These calculated values have been blurred a little, so none is exact.

Q: What is the approximate DFT-HSE06 (+/0) level's depth below the conduction band minimum for In on a lattice site adjacent to an O interstitial (In_Si–O_i) in Si-I? A: 0.80 eV.
Method: approximate DFT-HSE06; property: (-/2-) level's depth below the conduction band minimum; structure: Si at the Zr position (SiZr) in baddeleyite (ZrO2) (remark: some electrons of Si_Zr(-2) may be the host's own); value: about 0.80 eV.
According to approximate DFT-HSE06, the (-/2-) level's depth below the conduction band minimum for Si at the Al position adjacent to a H interstitial (Si_Al–H_i) in sapphire (Al2O3) (remark: Si_Al–H_i(-2) has rearranged away from the named sites) equals 1.92 eV.
According to approximate DFT-HSE06, the (0/-) level's depth below the conduction band minimum for B at the Si position adjacent to Ge at the Si position (BSi–GeSi) in 4H-SiC equals 2.8 eV.
Within approximate DFT-HSE06, the (2+/+) level's depth below the conduction band minimum for Mg at the Hf position adjacent to Ti at the Hf position (MgHf–TiHf) in monoclinic HfZrO4 (Pc, chemically ordered alloy) (remark: the host may rearrange around Mg_Hf–Ti_Hf(+2); the host may rearrange around Mg_Hf–Ti_Hf(+1)) comes to 5.54 eV.
The table lists the approximate DFT-HSE06 (2-/3-) level's depth below the conduction band minimum for a missing Si atom adjacent to a Li interstitial (V_Si–Li_i) in α-quartz SiO2 (remark: the atom fills the vacancy; v_Si–Li_i(-3) may not be converged) as about 3.04 eV.
The value we adopt for the approximate DFT-HSE06 (-/2-) level's depth below the conduction band minimum of P at the S position adjacent to Ti at the Mo position (PS–TiMo) in molybdenite (MoS2) (P6_3/mmc) is 0.52 eV.
For Hf on Al's site next to La on Al's site in alpha-Al2O3 (R-3c), the (0/-) level's depth below the conduction band minimum expected from approximate DFT-HSE06 is 0.70 eV.
For the (3+/0) level's depth below the conduction band minimum for Nb on Ti's site next to a vacancy of O in rutile TiO2 (P42/mnm) (remark: sensitive to the host's soft mode; Nb_Ti–v_O(+3) may not be converged), the approximate DFT-HSE06 value is about -0.23 eV.
For reference, the approximate DFT-HSE06 (-/2-) level's depth below the conduction band minimum for an oxygen–tin divacancy (VO–VSn) in tetragonal rutile SnO2 (remark: v_O–v_Sn can rearrange into a lower defect) is about 1.1 eV.
Question: For a F interstitial adjacent to a F interstitial (F_i–F_i) in hexagonal GaN (remark: the host may rearrange around F_i–F_i(+2); a lower state of F_i–F_i(+2) may be missing; the host may rearrange around F_i–F_i(+1)), what is the (2+/+) level's depth below the conduction band minimum in approximate DFT-HSE06? Answer: 2.09 eV.
At the approximate DFT-HSE06 level, the (+/0) level's depth below the conduction band minimum for W at the In position adjacent to a missing In atom (WIn–VIn) in monoclinic InGaZnO4 (P2/m, chemically ordered alloy) is 1.99 eV.
As for C at the O position adjacent to Sr at the Hf position (CO–SrHf) in monoclinic HfZrO4 (Pc, chemically ordered alloy), the (-/2-) level's depth below the conduction band minimum with approximate DFT-HSE06 comes out at about 1.98 eV.
Approximate DFT-HSE06 puts the (2+/+) level's depth below the conduction band minimum for Cl at the S position adjacent to Re at the W position (ClS–ReW) in 2H-WS2 (P6_3/mmc) (remark: at or just beyond a band edge in HSE06) at 1.61 eV.
Density functional theory with approximate DFT-HSE06 puts the (0/2-) level's depth below the conduction band minimum for Be at the B position adjacent to Si at the B position (BeB–SiB) in hexagonal BN (remark: Be_B–Si_B(-2) may not be converged) at about 0.99 eV.
